All values below are estimates from a machine-learned model of what the named method would give, not calculations or measurements. Some random noise has been added.

What does ML-HSE give for the binding energy (positive if they attract) (between neutral defects) of a Ta dopant on a Si site complexed with a Ca dopant on a Si site in zinc-blende Si$_{0.5}$Ge$_{0.5}$ (chemically ordered alloy)? 2.0 eV.
If you need the pair binding energy (isolated defects minus complex) for neutral pair from neutral constituents for Ba on the Ge site paired with W at an interstitial site (Ba_Ge–W_i) in zinc-blende SiGe (No. 216, atomically ordered alloy), ML-HSE gives 1.9 eV.
Within ML-HSE, the E_bind (positive means attraction) for neutral defects for Re_Ge-Zn_i in Ge comes to 2.22 eV.
If ML-HSE is used for an interstitial Pt atom bound to the Al2V complex in α-Ge (remark: all defects neutral), the resulting binding energy of the added interstitial is 4.2 eV.
For the vacancy-dopant cluster binding energy (amount by which the neutral cluster lies below all its isolated neutral parts) of a dopant-vacancy complex of composition BeSn3V in diamond cubic Si (Fd-3m), ML-HSE yields 4.3 eV.
Evaluating the binding energy of the added interstitial for C at an interstitial site trapped by a vacancy with two As on neighbouring lattice sites in diamond-cubic Ge (Fd-3m) (remark: all defects neutral) with ML-HSE gives 2.5 eV.
The ML-HSE data give the interstitial-to-cluster binding energy for one Au atom in an interstitial position added to a vacancy with four P on neighbouring lattice sites in diamond cubic Si (remark: all defects neutral) as 4.11 eV.
Using ML-HSE, we find that the association energy (neutral pair from neutral constituents, positive if bound) for F at a substitutional site neighboring Fe at a substitutional site (FSi–FeSi) in Si is 2.2 eV.
ML-HSE predicts the full dissociation energy (cost of separating the cluster into a vacancy and individual dopants, all neutral) for the dopant-decorated vacancy As2Mg2V in diamond cubic Si (Fd-3m) to be about 7.5 eV.
The ML-HSE result for the binding energy (positive if they attract) (between neutral defects) of oxygen incorporated on the silicon sublattice paired with hafnium incorporated on the germanium sublattice in zinc-blende SiGe (modeled as an ordered alloy) is 3.53 eV.
What does ML-HSE give for the binding energy (positive if they attract) (between neutral defects) of a pair made of Ru at an interstitial site and vanadium at an interstitial site in diamond cubic Si (Fd-3m, cubic)? about 0.71 eV.
For the dopant-decorated vacancy SbIn2V in diamond-cubic Ge (Fd-3m, no. 227), the ML-HSE total complex binding energy (summed formation energies of the neutral constituents minus that of the neutral cluster) is 3.50 eV.
Going by ML-HSE, the total association energy (energy released when the vacancy and all dopants come together, all species neutral) for a vacancy with one Ga and three In on neighbouring lattice sites in diamond cubic Si (Fd-3m) should be about 6.6 eV.
According to ML-HSE, the sequential binding energy (energy with which the preformed neutral cluster holds one further neutral interstitial) for an extra Mn atom between lattice sites added to a dopant-vacancy complex of composition Si4V in diamond-cubic germanium (Fd3̄m, No. 227) equals 4.66 eV.
